compound, symmetry, case, method, remark, result
La4Co2Rh, I-42d, -, ML-r2SCAN meta-GGA, -, electron-phonon resistivity at 300 K 154 uOhm cm
BaVO2(SeO3)F, Pbca, "O on F's site, in the growth that favours it most", ML-r2SCAN with HSE06 band edges, further charges may be stable, formation energy with the Fermi level at midgap 1.23 eV
Rb2KAsBr6, Fm-3m, -, ML-r2SCAN+rVV10, -, CBM effective mass 0.59 m_e
Ta0.53Mg0.39Al0.08Ox glass, -, -, ML-r2SCAN+rVV10, a learned potential made the glass, formation energy -3.06 eV per atom
NaGa5S8(112) slab, P-42m, -, ML-r2SCAN meta-GGA, -, surface energy per unit area 0.47 J/m2
ScPd3 on GaN(0001), -, -, ML-r2SCAN meta-GGA, -, γ_int 1.13 J/m2
FeSbAs7Rh7, P2/m, -, ML-DFT (PBEsol), -, electron-phonon resistivity at 300 K 45.6 uOhm cm
P63/mmc BN(0001) on R-3m Bi2Se3(0001), -, -, ML-r2SCAN+rVV10 with HSE06 band edges, -, VBM of BN relative to Bi2Se3 -0.86 eV